Compound	Space group	Method	Unscreened Drude plasma frequency ħω_p [eV]
AuCSc3	Imma	ML-DFT (r2SCAN)	2.37